Rough figures, taken from calculations and perturbed at random

Formula, Case, Method, Result
monoclinic HfO2, Sn occupying one Hf site as a nearest neighbour of Ti on the Hf sublattice, approximate HSE06, 0/-1 level below the conduction band minimum 1.63 eV
"Hf0.5Zr0.5O2 in hafnia's polar orthorhombic form, with Hf and Zr in alternate (001) planes", La_Hf substitution next to Y on the Hf site, approximate HSE06, energy of the 0/-2 transition below the conduction band bottom 3.42 eV